Properties predicted by machine learning for materials that may not exist (not calculations):

Formula	Symmetry	Case	Method	Remark	Result
ZnCO3 (zinc carbonate)	R-3c, no. 167	F-for-O substitution	ML-HSE06 hybrid DFT	further charges may be stable	(+/0) CTL above the VBM 4.05 eV
F4 Fe1 Li1	P2_1/c, no. 14	-	ML-r2SCAN+U	without LO-TO splitting	maximum zone-center phonon frequency (no LO-TO splitting) 606 cm-1
Na2 Rb1 S10 Sb3 V1	P-1, no. 2	-	ML-r2SCAN+rVV10	-	predicted energy gap 0.70 eV
RhZn on amorphous Al2O3 with 2 O/nm² between them	-	-	ML-r2SCAN meta-GGA	a learned potential made the glass; this method failed a lab check	WF_eff 4.84 eV
interface of YScO3 with CaHfO3, pseudomorphic on LSAT(001)	-	-	an ML model of a dielectric-dependent hybrid+SOC	this method failed a lab check	VBM of the first layer relative to the second layer 0.47 eV
amorphous Al45Ga33Zr22 oxide	-	-	ML-r2SCAN+rVV10	a learned potential made the glass	formation energy per atom -2.93 eV/atom
CsS(101) [Immm]/MgAs4(100) [P4_12_12] stack	-	-	ML-r2SCAN+rVV10	this method failed a lab check	interface separation energy 0.49 J m-2
Pt host with Mg solute at T = 650 K	-	-	ML-r2SCAN meta-GGA	-	ΔG_seg at grain boundaries 0.04 eV
melt-quenched amorphous As–Te–S (17 at.% As, 74 at.% Te and 9 at.% S)	-	-	ML-r2SCAN+D3	a learned potential made the glass	predicted bandgap without tail states 0.93 eV
melt-quenched amorphous Si-Al-Ca-B-O-N (cation ratio Si:Al:Ca:B = 60:19:11:10, N/(N+O) = 0.29)	-	-	ML-r2SCAN with HSE06's shift	a learned potential made the glass; this method failed a lab check	predicted Tauc-plot optical bandgap 5.55 eV
La2RhPdP2	P-6m2	-	ML-r2SCAN meta-GGA	-	E_form -1.39 eV/atom
(10-17)-oriented Ge1 Sb1 Zr2 surface	R-3m, no. 166	-	ML-DFT (PBEsol)	-	γ_surf 1.21 J m-2
N1 O1 Y2 Zr1	P4/mmm, no. 123	-	ML-r2SCAN meta-GGA	-	predicted energy gap 0.00 eV
Ge7P2Ir7F64	I-43m	-	ML-HSE06 hybrid DFT	-	predicted energy gap 0.91 eV
(1 1 0)-oriented Ga1 Hf2 Pd2 Sb1 surface	I-42d, no. 122	from the bulk band edges	ML-HSE06 hybrid DFT	-	IP 4.34 eV
MgMn2(PO4)2	P-1	-	ML-r2SCAN+U	-	E_form -2.57 eV/atom
Sr-terminated orthorhombic perovskite-type SrZrO3(010)–Pb(001) interface	-	-	ML-r2SCAN+rVV10 with HSE06 band edges	-	n-type Schottky barrier height 2.22 eV
Zr(0001) [P6_3/mmc]/Lu2WO6(001) [P2/c] stack	-	-	ML-r2SCAN+rVV10	this method failed a lab check	interface separation energy 3.10 J m-2
As20 In10 Mg5 Sn3 Zr2	I-42m, no. 121	-	ML-r2SCAN meta-GGA	-	G 24.7 GPa
amorphous Ga42As13S27Te18	-	-	ML-r2SCAN+rVV10	a learned potential made the glass	Young's modulus (Y) 43.9 GPa
Al1 Ir1 Mg1 Ti1	F-43m, no. 216	-	ML-r2SCAN meta-GGA	-	ε_s 36.1
Y7Ag3	P63mc	(11-21) surface	ML-r2SCAN meta-GGA	-	γ_surf 1.08 J m-2
ScIn3 contact on InGaP2(110)	-	-	ML-r2SCAN meta-GGA	-	interface energy E_int 0.31 J m-2
O in Al at 500 K	-	-	ML-r2SCAN meta-GGA	-	ΔG_seg at grain boundaries -0.34 eV
ErPdOs	P-62m	neutral Pd vacancy, Pd-rich	ML-r2SCAN meta-GGA	-	defect formation energy 1.83 eV
(12-32)-oriented Ba3 P2 S6 surface	R-3c, no. 167	-	ML-r2SCAN meta-GGA	-	IP 4.81 eV
Cd1 In1 Sb1 Te1	Pmn2_1, no. 31	-	ML-r2SCAN+rVV10	-	bulk modulus K 43.1 GPa
Cu2 Hf1 Mo1 Sn4	P4mm, no. 99	-	ML-r2SCAN meta-GGA	-	plasma energy 2.46 eV
Ca8 Fe2 Hf2 Ir4 Zn1	P3m1, no. 156	-	ML-r2SCAN meta-GGA	-	G 18.7 GPa
SrIn2P2	P63/mmc	In vacancy, in the growth that favours it most	ML-r2SCAN with HSE06 band edges	further charges may be stable	formation energy with the Fermi level at midgap 1.71 eV
Ba5 N7 W2	P-1, no. 2	-	ML-r2SCAN meta-GGA	-	ε_s 16.2
Co(0001) on MgF2(110) (rutile structure)	-	-	ML-r2SCAN+rVV10	this method failed a lab check	work of interfacial separation per unit area 0.61 J m-2